Estimated by a model fitted to DFT

| Compound | Theory | Remark | Work of separation W_sep [J/m^2] |
|---|---|---|---|
| Tb (0001)/Al (111) | estimated r²SCAN+rVV10 | - | 2.59 |
| WTe2 (001)/KN3 (100) | estimated r²SCAN+rVV10 | this method failed a lab check: work of separation | 0.23 |
| P63/mmc Ti(0001) on C2/m NbAs2(10-1) | estimated r²SCAN+rVV10 | - | 3.96 |
| Ce(111) on CaF2(111) (fluorite structure) | estimated r²SCAN+rVV10 | this method failed a lab check: a work of adhesion's change between two substrates | 0.66 |
| Fm-3m ScB12(110) on Cmcm HfSi2(010) | estimated r²SCAN+rVV10 | - | 3.96 |
| TiGa3 (001)/HoTe (100) | estimated r²SCAN+rVV10 | - | 1.6 |
| LaRu2 (110)/Ti2GaN (0001) | estimated r²SCAN+rVV10 | - | 4.58 |
| Cu (100)/Ti5Te4 (100) | estimated r²SCAN+rVV10 | - | 1.01 |